Output of a DFT surrogate for known or invented materials (not calculations).

Ni2GaMn2Ta2Te6 (space group C2/m, #12), (31-2) facet / ML-r2SCAN / work function 4.54 eV
glassy Al-La-O-N (cation ratio Al:La = 60:40, N/(N+O) = 0.07) / ML-r2SCAN (remark: a learned potential made the glass) / static dielectric constant 15.7
MgYLaO4 (space group Cmcm, #63) / ML-r2SCAN / hole mass 1.75 m_e
AlPd2Sn2 (space group Ibam, #72) / ML-r2SCAN / formation energy -0.45 eV per atom